crystal; symmetry; system; method; remark; result
RaY2ZnO5; Pnma; (011) surface, from the bulk band edges; ML-r²SCAN; -; ionization energy 4.44 eV
AcPt5Fe; P4/mmm, tetragonal; -; ML-r²SCAN; -; formation energy -0.53 eV per atom
amorphous HfO2 with an Os3Sr overlayer, interfacial oxygen 2 nm⁻²; -; -; ML-r²SCAN; "a learned potential made the glass; this method failed a lab check"; metal gate effective work function 3.53 eV
Ga2HfO5; P-1; (11-1) surface, from the bulk band edges; ML-r²SCAN; -; ionization energy 7.70 eV
BaTiS3; R3c; -; ML-r²SCAN; -; direction-averaged phonon thermal conductivity of the isotopically pure crystal at room temperature from the Boltzmann transport equation with r2SCAN 1.86 W/mK
In–Ge–Te glass (12 at.% In, 25 at.% Ge and 63 at.% Te); -; -; ML-r2SCAN+rVV10; a learned potential made the glass; Young's modulus (Y) 24.5 GPa
AgCr2S3; Cmce, orthorhombic; -; ML-r2SCAN and HSE06; -; ion-clamped dielectric constant 9.2
Ga3AlO6; P-1; Si on Ga's site; ML-HSE06; further charges may be stable; (+/0) defect level above the top of the valence band 4.70 eV